Estimates from a network trained on simulations for known or invented materials (not first-principles results):

Crystal, Theory, Remark, Estimated Eg (Tauc) [eV]
a-Si0.69Ca0.19Sr0.12O0.97N0.48, ML-r2SCAN with HSE06's shift, a learned potential made the glass; this method failed a lab check, 5.25
"a-Bi2O3–Y2O3 (85 mol% Bi2O3, 15 mol% Y2O3)", ML-r2SCAN with HSE06's shift, a learned potential made the glass; this method failed a lab check, 3.01
amorphous Ba51Si41Te8 oxide, ML-r2SCAN with HSE06's shift, a learned potential made the glass; this method failed a lab check, 4.88
amorphous Zr65Al26Si9 oxynitride with 45% N, ML-r2SCAN with HSE06's shift, a learned potential made the glass; this method failed a lab check, 3.38